1. Sr2InTiS5 [#12]: ML-r²SCAN κ_L (avg., isotopically pure, 300 K, r2SCAN-BTE) 1.43 W/m·K
2. CaAgF6 [C2/m], at 300 K: ML-r²SCAN κ_L (isotopically pure) 2.13 W/m·K